Calculated results with some random noise added

Task: estimate the approximate HSE06 result for C on O's site next to C on O's site in HfO2 (Pca21) (remark: a level of C_O–C_O may be missing).
Answer: stabilization energy of the pair in C_O(0) + C_O(+1) → C_O–C_O(+1) 5.47 eV